Within ML-DFT (r2SCAN), a film of largely disordered PbAl on Al2O3 (remark: a learned potential made the glass; this method failed a lab check) is found to have an EWF of 3.75 eV.
Within ML-DFT (r2SCAN), a film of CdAl on Al2O3 (remark: a learned potential made the glass; this method failed a lab check) is found to have an EWF of 3.68 eV.
Within ML-DFT (r2SCAN), a film of YTa on ZrO2 (remark: a learned potential made the glass; this method failed a lab check) is found to have an EWF of 3.57 eV.
a film of Nb3Mg on ZrO2 was studied in ML-DFT (r2SCAN) (remark: a learned potential made the glass; this method failed a lab check), where its EWF equals 3.61 eV.